Surrogate-model predictions

Compound & System & Functional & Binding energy (positive if they attract) (Fermi level at the host's own trapped hole's level) [eV] \\
\hline
baddeleyite-type HfO2 & substitutional Nb on the Hf site adjacent to In at a site normally held by Hf & ML-HSE06 & -0.12 \\